Estimates from a network trained on simulations for possibly hypothetical materials (not simulated directly).

When a-In2O3-TiO2-GeO2 (molar ratio 48.1:40:11.9) is calculated with ML-r2SCAN with HSE06's shift (remark: a learned potential made the glass; this method failed a lab check), the estimated band gap energy by the Tauc method is 3.27 eV. When a-Hf0.54Zr0.26Si0.2O1.61N0.26 is calculated with ML-r2SCAN with HSE06's shift (remark: a learned potential made the glass; this method failed a lab check), the estimated band gap energy by the Tauc method is 4.22 eV.